README: all listed values are machine-learned estimates of what the stated method would give and should not be cited as calculations or measurements. Some random noise has been added.

We consider Ge containing an extra H atom between lattice sites attached to the P4V cluster, for which the ML-estimated HSE06 interstitial trapping energy (energy before capture minus energy after, neutral charge states throughout) is 2.0 eV.
Method: ML-estimated HSE06; property: neutral-state binding energy; structure: a pair of adjacent defects in silicon comprising Sb on a host lattice site and a substitutional Mn atom; value: 1.8 eV.
For the Cu interstitial bound to a vacancy whose nearest neighbours include four Be in Si, ML-estimated HSE06 gives the interstitial trapping energy (energy before capture minus energy after, neutral charge states throughout) as about 1.9 eV.
Property: defect-pair binding energy (all species neutral, positive for attraction); system: the first-neighbour pair formed by a single Hf interstitial and Hf at an interstitial site in Si; ML-estimated HSE06 value: 1.8 eV.
In the ML-estimated HSE06 description of Ge containing an extra Cu atom between lattice sites attached to a monovacancy with three N substituted in its first shell, the interstitial binding energy (relative to the existing neutral cluster and a distant neutral interstitial, positive if bound) is 2.5 eV.
When a pair of adjacent defects in SiGe (F-43m) comprising Ba on the Si sublattice and the Re_Ge substitutional defect (remark: all defects neutral) is treated with ML-estimated HSE06, the defect-defect binding energy is about 1.9 eV.
The pair dissociation energy (energy needed to split the neutral pair into isolated neutral defects) for a single Ni interstitial and substitutional Cr side by side in Ge, according to ML-estimated HSE06, is 0.90 eV.
The ML-estimated HSE06 prediction for the interstitial-to-cluster binding energy of an extra Ni atom between lattice sites held at a vacancy with one S on neighbouring lattice sites in silicon (remark: all defects neutral) is 3.5 eV.
Using ML-estimated HSE06, we find that the complex binding energy (sum of the two neutral formation energies minus that of the neutral pair) for the nearest-neighbour configuration of an extra C atom between lattice sites and Au on the Ge sublattice in Ge (Fd-3m) is 1.0 eV.
Entry for substitutional Se on the Si site as a nearest neighbour of S substituting for Si in SiGe, ordered as zinc blende (the real alloy is random): ML-estimated HSE06 binding energy (drop in energy from two distant neutral defects to one neutral pair) = about 0.5 eV.
At the ML-estimated HSE06 level, the binding energy (neutral pair relative to its separate neutral parts, positive if bound) for a complex of one Zn atom in place of a host Ge atom and Re occupying one Ge site at nearest-neighbour separation in Ge (Fd-3m) is 0.1 eV.
In the case of the BiS3V complex in Ge (Fd-3m) (remark: all defects neutral), the cumulative binding energy from ML-estimated HSE06 is about 8.0 eV.
Next is the first-neighbour pair formed by the As-on-Si substitution and Pd on the Si sublattice in Si, where ML-estimated HSE06 puts the binding energy (drop in energy from two distant neutral defects to one neutral pair) at about 1.9 eV.
Checked the ML-estimated HSE06 pair binding strength (energy by which the neutral pair lies below its separate neutral constituents) for the Ni interstitial with Mg substituting for Si as its nearest neighbour in silicon and got 1.8 eV.
For H at an interstitial site added to the Si3V complex in germanium (remark: all defects neutral), the ML-estimated HSE06 interstitial trapping energy is 1.7 eV.
The table lists the ML-estimated HSE06 binding energy (energy released when two neutral defects form a neutral pair) for the first-neighbour pair formed by a single Zn atom replacing Si and the Ag-on-Ge substitution in SiGe (F-43m) as 0.98 eV.
In the ML-estimated HSE06 description of the 1NN complex of Cr substituting for Si with the C_i defect in silicon (remark: all defects neutral), the pair binding energy is about 2.61 eV.
